Estimated by a model fitted to DFT

With surrogate r2SCAN+rVV10, we obtain for ZrSi2(010) [Cmcm] on HoTl(111) [Pm-3m] a W_sep of 2.58 J/m2.

Calculations on I-42d CuBS2(101) on R-3m B6O(01-12) with surrogate r2SCAN+rVV10 yield a W_sep of 1.82 J/m2.

With surrogate r2SCAN+rVV10, we obtain for HfIr3(111) [Pm-3m] on MnPt(101) [P4/mmm] a W_sep of 4.84 J/m2.

Calculations on P4132 Ta3Al2C(110) on Fm-3m Cu(110) with surrogate r2SCAN+rVV10 yield a W_sep of 3.97 J/m2.

With surrogate r2SCAN+rVV10, we obtain for Cu(100) [Fm-3m] on CuS(0001) [P6_3/mmc] a W_sep of 1.9 J/m2.

With surrogate r2SCAN+rVV10, we obtain for P63/mmc Tm(10-11) on P-3m1 Hf2N2S(0001) (remark: this method failed a lab check: work of separation) a W_sep of 3.1 J/m2.

Calculations on YB12(111) [Fm-3m] on Cu(111) [Fm-3m] with surrogate r2SCAN+rVV10 yield a W_sep of 4.05 J/m2.

Calculations on P-31m CdAs2O6(10-10) on Pbam Pb3O4(100) with surrogate r2SCAN+rVV10 yield a W_sep of 0.72 J/m2.

Calculations on Cu2GeTe3(010) [Imm2] on DyCl3(021) [Cmcm] with surrogate r2SCAN+rVV10 (remark: this method failed a lab check: work of separation) yield a W_sep of 0.14 J/m2.

With surrogate r2SCAN+rVV10, we obtain for Mo(110) [Im-3m] on LuNbO4(110) [C2/c] (remark: this method failed a lab check: work of separation) a W_sep of 1.37 J/m2.

With surrogate r2SCAN+rVV10, we obtain for YSi2(103) [I4_1/amd] on BaCu2S2(001) [Pnma] (remark: this method failed a lab check: work of separation) a W_sep of 1.93 J/m2.

With surrogate r2SCAN+rVV10, we obtain for Pn-3m Cu2O(110) on P2/c ScTaO4(110) a W_sep of 1.24 J/m2.

Calculations on ScAl3(100) [Pm-3m] on SrS(100) [Fm-3m] with surrogate r2SCAN+rVV10 (remark: this method failed a lab check: work of separation) yield a W_sep of 1.22 J/m2.

With surrogate r2SCAN+rVV10, we obtain for LaRh2(110) [Fd-3m] on ZrB12(100) [Fm-3m] a W_sep of 3.64 J/m2.

Calculations on ZnPdF6(01-12) [R-3] on LaAlO3(0001) [R-3c] with surrogate r2SCAN+rVV10 yield a W_sep of 1.39 J/m2.

Calculations on LaVO4(001) [P2_1/c] on BaMg2P2(0001) [P-3m1] with surrogate r2SCAN+rVV10 yield a W_sep of 0.8 J/m2.

With surrogate r2SCAN+rVV10, we obtain for Ti2GaC(0001) [P6_3/mmc] on ScGe2(010) [Cmcm] a W_sep of 4.77 J/m2.

With surrogate r2SCAN+rVV10, we obtain for VN(100) [Fm-3m] on La2O2Se(0001) [P-3m1] (remark: this method failed a lab check: work of separation) a W_sep of 1.11 J/m2.

With surrogate r2SCAN+rVV10, we obtain for P63/mmc MoS2(0001) on Pnma NdRhO3(011) a W_sep of 0.72 J/m2.

Calculations on Cmc21 Si2N2O(010) on R-3 ZnGeO3(0001) with surrogate r2SCAN+rVV10 yield a W_sep of 2.16 J/m2.

Calculations on V3Si(110) [Pm-3n] on Er2O2Se(0001) [P-3m1] with surrogate r2SCAN+rVV10 (remark: this method failed a lab check: work of separation) yield a W_sep of 2.47 J/m2.

With surrogate r2SCAN+rVV10, we obtain for PdGa(110) [P2_13] on YbPd(110) [Pm-3m] a W_sep of 2.89 J/m2.

Calculations on Li3TaO4(001) [C2/c] on AlN(10-10) [P6_3mc] with surrogate r2SCAN+rVV10 yield a W_sep of 1.85 J/m2.

Calculations on SiC2N4(100) [Pn-3m] on PbS(100) [Fm-3m] with surrogate r2SCAN+rVV10 yield a W_sep of 0.52 J/m2.